RhAu2FeO4 [R-3m], calculated at 300 K / ML-r²SCAN+U / median phonon MFP for thermal transport: 80 nm
WMg3O6 [R-3], calculated at 300 K / ML-r²SCAN / median phonon MFP for thermal transport: 26.6 nm